Estimates, from a fitted model

# ML-estimated thermal conductivity k [W/mK]; ML-estimated Debye temperature [kelvins]; ML-estimated Young modulus [GPa]; ML-estimated volume per atom [Å^3]
PbAg4Cl6 is 0.230 131 19.3 23.6
Sm2In2As3 is 3.81 243 91 24.8
CdBi is 10.2 119 35.5 30.1
Ga1.99Sn0.01O3 is 12.7 559 222 10.43
Mg2Ge0.54Si0.46 is 4.04 516 107 21.5
BaSrCdAs2 is 1.12 226 64 30.0
Ho3TaSiH2O10 is 1.83 441 173 11.42
MoAl2 (P6_222, hexagonal) is 10.5 521 226 15.00